Learned estimates of DFT results for possibly hypothetical materials (not calculations).

AgRb2Sb (space group Cmcm), (100) surface plane
functional: ML-r2SCAN+rVV10
E_vac − E_VBM: 1.93 eV

P10H17 (space group P-1), (111) surface plane
functional: ML-r2SCAN+rVV10
E_vac − E_VBM: 5.28 eV

MnLa2SrO6 (space group Pnma), (121) surface plane
functional: ML-r2SCAN+U
E_vac − E_VBM: 5.54 eV

V8GaNi15O32 (space group P-1), (11-1) surface plane
functional: ML-r2SCAN+U
E_vac − E_VBM: 4.57 eV